Surrogate-model predictions

With surrogate r²SCAN+rVV10, we obtain for the Nb2Se(100)/Nb(110) interface an interface separation energy of 3.27 J/m². Calculations on the Ta2Ni(110)/SnO2(101) interface with surrogate r²SCAN+rVV10 (remark: this method failed a lab check: work of separation) yield an interface separation energy of 4.72 J/m². Calculations on the Ta(110)/Ni(100) interface with surrogate r²SCAN+rVV10 yield an interface separation energy of 5.21 J/m². Calculations on the MgB2(10-11)/Nb3Au(110) interface with surrogate r²SCAN+rVV10 yield an interface separation energy of 4.15 J/m². With surrogate r²SCAN+rVV10, we obtain for Ca(001) on top of S-terminated 211 MAX-type Ti2SC(0001) (remark: this method has passed no lab check, and failed one on pairs that react) a work of interfacial separation per unit area of 2.67 J/m². Calculations on the hexagonal La(0001)/CaGeN2(001) interface with surrogate r²SCAN+rVV10 (remark: this method failed a lab check: work of separation) yield an interface separation energy of 2.55 J/m². Calculations on Pt(001) on Si-ended La2SiO5(010) (X1 oxyorthosilicate structure) with surrogate r²SCAN+rVV10 (remark: this method failed a lab check: a work of adhesion's change between two substrates) yield a work of interfacial separation per unit area of 0.95 J/m². Calculations on the ZrSi2(021)/cubic GeTe(111) interface with surrogate r²SCAN+rVV10 (remark: this method failed a lab check: work of separation) yield an interface separation energy of 0.92 J/m². Calculations on the BaZnO2(10-10)/SrZnO2(001) interface with surrogate r²SCAN+rVV10 yield an interface separation energy of 1.92 J/m². Calculations on P63/mcm Y5Si3(0001) on R-3m Sb2Te3(0001) with surrogate r²SCAN+rVV10 (remark: this method failed a lab check: work of separation) yield an interface separation energy of 2.18 J/m². With surrogate r²SCAN+rVV10, we obtain for Rh(001) on LaAlO3(10−14) (rhombohedral perovskite structure) (remark: this method failed a lab check: a work of adhesion's change between two substrates) a work of interfacial separation per unit area of 1.71 J/m². With surrogate r²SCAN+rVV10, we obtain for the Ru4Si3(001)/Dy(10-10) interface an interface separation energy of 3.85 J/m². Calculations on P4/nmm TmOI(001) on I41/a BaMoO4(001) with surrogate r²SCAN+rVV10 yield an interface separation energy of 0.33 J/m². With surrogate r²SCAN+rVV10, we obtain for P63/mmc VP(10-10) on P4/nmm TmOI(001) (remark: this method failed a lab check: work of separation) an interface separation energy of 0.24 J/m². With surrogate r²SCAN+rVV10, we obtain for Fd-3m YRh2(100) on Pm-3m ThTe(110) an interface separation energy of 3.03 J/m². With surrogate r²SCAN+rVV10, we obtain for I4/mcm V5Si3(100) on Im-3m Na(100) an interface separation energy of 1.38 J/m². With surrogate r²SCAN+rVV10, we obtain for the WP2(111)/cubic GaN(110) interface (remark: this method failed a lab check: work of separation) an interface separation energy of 2.01 J/m². Calculations on the Pt(111)/TaN(10-11) (P-6m2) interface with surrogate r²SCAN+rVV10 yield an interface separation energy of 5.37 J/m². Calculations on the Zr2Si(101)/ZnGa2Se4(100) interface with surrogate r²SCAN+rVV10 (remark: this method failed a lab check: work of separation) yield an interface separation energy of 1.76 J/m². Calculations on the Ag(111)/AlF3(10-14) interface with surrogate r²SCAN+rVV10 (remark: this method failed a lab check: work of separation) yield an interface separation energy of 0.32 J/m². With surrogate r²SCAN+rVV10, we obtain for the CuAl2(110)/FeNi3(111) interface an interface separation energy of 4.1 J/m². Calculations on the tetragonal YSi2(101)/ZrGe2(010) interface with surrogate r²SCAN+rVV10 yield an interface separation energy of 2.43 J/m². Calculations on the SiC(100) (F-43m)/ScPtSb(110) interface with surrogate r²SCAN+rVV10 yield an interface separation energy of 3.73 J/m². Calculations on CuAu(101) on MgWO4(010) (wolframite structure) with surrogate r²SCAN+rVV10 (remark: this method failed a lab check: a work of adhesion's change between two substrates) yield a work of interfacial separation per unit area of 0.64 J/m².